compound, theory, remark, work of separation [J/m²]
CaF2(110)/hexagonal MoTe2(0001) interface, ML-r2SCAN+rVV10, this method failed a lab check, 0.3
Fm-3m ScSe(100) on Cmce P(010), ML-r2SCAN+rVV10, this method failed a lab check, 0.7
"Cm InGa3N4(010) [wurtzite (11-20)] on F-43m GaAs(111)A, fit 2", ML-r2SCAN+rVV10, this method failed a lab check, 1.6
AlF3(0001)/CuGaS2(103) interface, ML-r2SCAN+rVV10, this method failed a lab check, 1.0
NbTe4(100)/NiO(100) interface, ML-r2SCAN+rVV10, this method failed a lab check, 0.6
PrScO3(100)/AlInP2(100) [zincblende (110)] interface, ML-r2SCAN+rVV10, this method failed a lab check, 1.8
Pm-3m TbZn(100) on I41/amd ScVO4(100), ML-r2SCAN+rVV10, this method failed a lab check, 2.6
Sr3V2O8(01-12)/ZrB12(111) interface, ML-r2SCAN+rVV10, this method failed a lab check, 1.8